Estimates from a network trained on simulations (not simulated directly)

Calculations on LiGaTe2 (space group I-42d) (at 300 K) with ML-r2SCAN+rVV10 yield an isotopically pure lattice thermal conductivity of 6.0 W/(m K). Calculations on trigonal Al2Ca (space group P-3m1, trigonal) with ML-DFT (r2SCAN) yield a mean linear thermal expansion at 300 K of 15.2 ppm/K.